ML estimates for real and hypothetical materials

| crystal | symmetry | system | functional | remark | result |
|---|---|---|---|---|---|
| ScLiO₃ | R3̄ | - | ML-r2SCAN meta-GGA | - | high-frequency dielectric constant 3.74 |
| In₃AuRh₂Y₃ | P6̄2m | - | ML-r2SCAN meta-GGA | - | ω_p 3.74 eV |
| ReOsAlSi2 | I4mm | - | ML-r2SCAN meta-GGA | - | E_f -0.46 eV per atom |
| SrCu3Si | Imma | - | ML-r2SCAN meta-GGA | - | ω_p 3.88 eV |
| palladium(111)/BaO-ended barium zirconate (001) | - | - | ML-r²SCAN+rVV10 with HSE06 band edges | - | Schottky barrier to the conduction band 2.49 eV |
| chromium(110)/lithium oxide (111) | - | - | ML-r²SCAN+rVV10 with HSE06 band edges | - | Schottky barrier to the conduction band 4.99 eV |
| AtCl₂ | I4̄2d | - | ML-r²SCAN and r²SCAN+rVV10 | - | static dielectric constant κ 11.3 |
| PtAgF₅ | C2/c | - | ML-r2SCAN meta-GGA | - | static dielectric constant κ 6.00 |
| amorphous Si37Nb35Mo28 oxide | - | - | ML-r²SCAN+rVV10 | a learned potential made the glass | density ρ 3.54 g/cm³ |
| Ta3Ni on amorphous HfO2 | - | - | ML-r2SCAN meta-GGA | a learned potential made the glass; this method failed a lab check | metal gate effective work function 3.78 eV |
| ZnSbAsO₆ | P4₂nm | - | ML-r2SCAN meta-GGA | - | estimated band-gap energy 1.37 eV |
| BL MnBi₂Se₄ | - | - | ML-r²SCAN+rVV10 | this method failed a lab check | work of adhesion 0.296 J/m2 |
| In₂GeSe₅ | P1̄ | - | ML-r²SCAN+rVV10 | - | electron effective mass 0.209 m_0 |
| BeCu₂SiSe₄ | I4̄2m | Be_Cu center | ML-HSE06 hybrid DFT | further charges may be stable | acceptor ionization energy (0/1−) 1.62 eV |
| CuAsS₂(010) surface | Pnma | from the bulk band edges | ML-r²SCAN+rVV10 | - | ionization potential 5.05 eV |
| amorphous SiBOxNy (Si:B = 62:38, O:N = 50:50) | - | - | ML-r2SCAN meta-GGA | a learned potential made the glass | ε_s 5.30 |